trigonal Sb2Te(0001) on an orthorhombic AlGaN2(010) [wurtzite (10-10)] substrate, lattice match 3 by ML-r²SCAN+rVV10 → shortest film–substrate distance 2.29 Å
body-centered cubic Na(100) on a cubic LiCl(100) substrate by ML-r²SCAN+rVV10 → shortest film–substrate distance 3.02 Å